| crystal | symmetry | system | functional | remark | result |
|---|---|---|---|---|---|
| amorphous Al41Si39Ge20 oxide | - | - | ML-r2SCAN | a learned potential made the glass | static relative permittivity ε_r 5.81 |
| (112̄0)-oriented Ca₂Ba₂AlON₃ surface | #156 | - | ML-r2SCAN | - | surface energy γ 0.70 J/m^2 |
| VPt2 on Ge(111) | - | - | ML-r²SCAN with HSE06 band edges | this method failed a lab check | Schottky barrier height for electrons 0.72 eV |
| Ti₃O (0001)/barium stannate (100) | - | - | ML-r²SCAN+rVV10 | this method failed a lab check | work of separation 4.31 J/m^2 |
| NaBiTc₂O₆ | #155 | - | ML-r²SCANh | - | static dielectric constant ε_0 33.8 |
| TlAs₃O₈ | #147 | - | ML-HSE06 | without LO-TO splitting | top zone-centre optical mode 990 1/cm |
| (112̄0)-oriented NiCuGa₂O₄ surface | #187 | from the bulk band edges | ML-r2SCAN | - | ionisation energy 4.58 eV |
| In₀.₅Ga₀.₅P/In₀.₁₂₅Al₀.₈₇₅P heterojunction grown on InP(001) | - | - | ML-HSE06 with spin–orbit coupling | this method failed a lab check | VBM of the first layer relative to the second layer 0.29 eV |
| amorphous Hf58Si42 oxynitride with 35% N | - | - | ML-r²SCAN+rVV10 | a learned potential made the glass | E_form -2.66 eV/atom |
| Cmcm Pd3S(001) on Ia-3 Lu2O3(110), fit 3 | - | - | ML-r²SCAN+rVV10 | this method failed a lab check | work of separation 1.44 J/m^2 |
| amorphous TiO₂-TeO₂ (29 mol% TeO₂, balance TiO₂) | - | - | ML-r²SCAN+rVV10 | a learned potential made the glass | dens. 4.44 g cm⁻³ |
| InScN₂ | #122 | - | ML-HSE06 | - | electronic contribution to the dielectric constant 5.88 |
| Ac2FeAlO6 | Fm-3m | - | ML-r2SCAN | - | formation energy per atom -3.19 eV/atom |
| PrAuSb₂ | #129 | - | ML-r²SCAN+rVV10 | 4f levels left out | estimated bandgap 0.00 eV |
| amorphous SiO₂-TiO₂ (36 mol% TiO₂, balance SiO₂) | - | - | ML-r²SCAN+rVV10 | a learned potential made the glass | E_form -3.05 eV/atom |
| β-Al₁.₂₅In₀.₂₅Ga₀.₅O₃/β-AlIn₀.₅Ga₀.₅O₃ heterojunction grown on β-Al₀.₅Ga₁.₅O₃(010) | - | - | an ML model of a dielectric-dependent hybrid with spin–orbit coupling | this method failed a lab check | CBM of the second layer relative to the first layer -0.78 eV |